Estimates for ideal, clean interfaces

compound & functional & remark & separation work [J/m^2] \\
\hline
tetragonal CuAlS2(110)/orthorhombic Ca3SiO(001) stack & surrogate r2SCAN+rVV10 & - & 1.3 \\
AlB2-type ThNi2(0001)/orthorhombic Sc2Te3(001) stack & surrogate r2SCAN+rVV10 & this method failed a lab check: work of separation & 1.8 \\
Fm-3m LaH2(111) on Fm-3m VN(100) & surrogate r2SCAN+rVV10 & - & 1.7 \\
MoSi2-type TaNi2(001)/chalcopyrite MgGeAs2(110) stack & surrogate r2SCAN+rVV10 & this method failed a lab check: work of separation & 2.8 \\
TiSi2(001) [Cmcm]/monoclinic HfO2(10-1) stack & surrogate r2SCAN+rVV10 & this method failed a lab check: work of separation & 1.3 \\
cubic ThN(100)/fluorite-type PtIn2(110) stack & surrogate r2SCAN+rVV10 & - & 2 \\
WC-type MoP(10-10)/hexagonal CdSe(10-10) stack & surrogate r2SCAN+rVV10 & this method failed a lab check: work of separation & 0.7 \\
bcc W(100)/cubic Cu3TaSe4(100) stack & surrogate r2SCAN+rVV10 & this method failed a lab check: work of separation & 2.2 \\
cubic Yb(100)/hexagonal Zr5Si3(10-10) stack & surrogate r2SCAN+rVV10 & - & 2 \\
Fm-3m Ag(110) on P21/c SrBiO3(010) & surrogate r2SCAN+rVV10 & this method failed a lab check: work of separation & 1.3 \\
hexagonal Nb2AlC(0001)/tetragonal CuGaSe2(101) stack & surrogate r2SCAN+rVV10 & this method failed a lab check: work of separation & 2.9 \\
orthorhombic RuP2(101)/zinc-blende AlSb(110) stack & surrogate r2SCAN+rVV10 & - & 1.6 \\